Task: estimate the ML-r²SCAN with HSE06's shift result for amorphous Mo72Hf28 oxide (remark: a learned potential made the glass; this method failed a lab check).
Answer: predicted Tauc gap 4.03 eV

Q: What does ML-HSE06 on a learned potential's paths give for O vacancy hopping in InBiO₃ (Pna2₁, orthorhombic) (ion charge: -2, path: the easiest)?
A: The migration energy barrier is 0.51 eV.